Within ML-r2SCAN meta-GGA, a-SiO2 covered by Mn3Si (remark: a learned potential made the glass) is found to have a unrelaxed work of separation of 0.8 J/m².
Ta3Mn on amorphous Al2O3 with 2 O/nm² between them was studied in ML-r2SCAN meta-GGA (remark: a learned potential made the glass), where its unrelaxed work of separation equals 2.6 J/m².
a-Al2O3 covered by crystalline Ir3Zr, with 7 O/nm² at the interface was studied in ML-r2SCAN meta-GGA (remark: a learned potential made the glass), where its unrelaxed work of separation equals 3.0 J/m².
Within ML-r2SCAN meta-GGA, a-Al2O3 covered by crystalline Mo3TlN4, with 2 O/nm² at the interface (remark: a learned potential made the glass) is found to have a unrelaxed work of separation of 2.1 J/m².